Estimates for ideal, clean interfaces

Imm2 Cu2SnTe3(010) on F-43m BeSe(110) by ML-r²SCAN+rVV10 (remark: this method failed a lab check: work of separation) -> ideal work of separation 0.2 J/m²